These calculated values have been blurred a little, so none is exact

An extra N atom between lattice sites with B at a site normally held by Ga as its nearest neighbour in wurtzite GaN was studied in approximate HSE06, where its fixed-charge binding energy for B_Ga(0) + N_i(+2) → B_Ga–N_i(+2) equals 1.86 eV. Within approximate HSE06, Be occupying one Ga site paired with Si occupying one In site at nearest-neighbour distance in CuAu-I ordered InGaAs2 in P-4m2 (an ordered alloy) is found to have a binding energy (positive if they attract) (between neutral defects) of 0.6 eV. Within approximate HSE06, a missing oxygen atom beside barium at a hafnium site in baddeleyite-type HfO2 is found to have a binding energy associated with Ba_Hf(-2) + v_O(+1) → Ba_Hf–v_O(-1) of 2.48 eV. Cl at a C site next to P replacing a Si atom in 4H-SiC in P63mc was studied in approximate HSE06, where its binding energy (positive if they attract) (Cl_C(+1) + P_Si(+1) → Cl_C–P_Si(+2)) equals 0.87 eV. A H atom at an interstitial site beside a H atom at an interstitial site in cuprite Cu2O was studied in approximate HSE06 (remark: the host may rearrange around H_i–H_i(-2); the host may rearrange around H_i(-1)), where its binding energy (positive if they attract) (Fermi level at the conduction band's bottom) equals 0.26 eV. The nearest-neighbour pair of an empty Si lattice site and one Hf atom in place of a host Si atom in α-quartz SiO2 in P3221 was studied in approximate HSE06 (remark: a lower state of Hf_Si–v_Si(+1) may be missing; Hf_Si–v_Si can rearrange into a lower defect), where its binding energy (positive if they attract) (Fermi level at the valence band's top) equals 3.3 eV. One H atom in an interstitial position immediately neighbouring the N-on-O substitution in hafnon, HfSiO4 was studied in approximate HSE06 (remark: N_O–H_i(-2) is lower with its parts further apart), where its complex binding energy with E_F at the conduction band's bottom equals -0.51 eV. Within approximate HSE06, the 1NN complex of N occupying one C site with Be on the C sublattice in C in Fd-3m is found to have a binding energy in the neutral charge state of 5.81 eV. Within approximate HSE06, substitutional Na on the Cd site as a nearest neighbour of a single Na atom replacing Cd in sphalerite-type CdTe (remark: a lower state of Na_Cd–Na_Cd(0) may be missing) is found to have a binding energy of the neutral pair of 1.05 eV. An O_N substitution next to a vacant nitrogen site in hexagonal BN was studied in approximate HSE06 (remark: O_N–v_N(+1) has rearranged away from the named sites; O_N–v_N can rearrange into a lower defect), where its binding energy (positive if they attract) (Fermi level at mid-gap) equals -0.44 eV. Within approximate HSE06, the 1NN complex of one C atom in place of a host Si atom with the Sb-on-Si substitution in diamond cubic Si in Fd-3m is found to have a binding energy (positive if they attract) (C_Si(0) + Sb_Si(+1) + 2 e⁻ → C_Si–Sb_Si(-1)) of 0.14 eV. Within approximate HSE06, the first-neighbour pair formed by one P atom in place of a host Si atom and a single Al atom replacing Si in zircon (ZrSiO4) is found to have a complex binding energy with E_F at the valence band's top of -0.04 eV. Silicon replacing an indium atom next to zinc replacing an indium atom in bixbyite In2O3 in Ia-3 was studied in approximate HSE06, where its binding energy (positive if they attract) (Si_In(+1) + Zn_In(0) → Si_In–Zn_In(+1)) equals 0.59 eV. Interstitial N beside S substituting for N in wurtzite AlN was studied in approximate HSE06 (remark: the host may rearrange around S_N–N_i(-2)), where its complex binding energy with E_F at the conduction band's bottom equals 1.67 eV. Within approximate HSE06, Zn substituting for Ga adjacent to In substituting for Ga in zinc-blende GaAs is found to have a complex binding energy with E_F at the valence band's top of -0.55 eV. Within approximate HSE06, W replacing a Hf atom beside a Si atom occupying a Hf site in Hf0.5Zr0.5O2 in hafnia's polar orthorhombic form, with Hf and Zr in alternate (001) planes is found to have a binding energy (positive if they attract) (Si_Hf(0) + W_Hf(+2) → Si_Hf–W_Hf(+2)) of 0.63 eV. The Sr_La substitutional defect adjacent to Si on the Al sublattice in rhombohedral LaAlO3 in R-3c was studied in approximate HSE06, where its binding energy for E_F pinned at the valence band's top equals 0.05 eV. Within approximate HSE06, the Cl-on-O substitution directly beside substitutional N on the O site in monoclinic ZrO2 (remark: Cl_O–N_O(+5) may not be converged) is found to have a binding energy (positive if they attract) (Cl_O(+1) + N_O(+4) → Cl_O–N_O(+5)) of 0.33 eV. A nearest-neighbor pair of a vacant S site and Nb in place of one Mo atom in bulk 2H-MoS2 was studied in approximate HSE06, where its complex binding energy for total charge 0 equals -0.17 eV. Within approximate HSE06, O at an interstitial site with Al at a site normally held by Si as its nearest neighbour in β-Si3N4 in P63/m is found to have a binding energy with pair and constituents neutral of 0.37 eV. A complex of a nitrogen atom occupying an oxygen site and substitutional tin on the zinc sublattice in wurtzite ZnO was studied in approximate HSE06, where its binding energy (positive if they attract) (between neutral defects) equals 2.96 eV. Within approximate HSE06, a complex of Mg substituting for Ga and a Ga atom at an interstitial site in β-Ga2O3 is found to have a binding energy evaluated at mid-gap of 1.53 eV. One F atom in place of a host O atom directly beside F occupying one O site in anatase TiO2 was studied in approximate HSE06, where its binding energy associated with F_O(+1) + F_O(+1) → F_O–F_O(+2) equals 0.13 eV. Within approximate HSE06, a nearest-neighbor pair of Ta replacing a Sn atom and Al at a Sn site in rutile SnO2 in P42/mnm is found to have a binding energy of the neutral pair of 3.11 eV.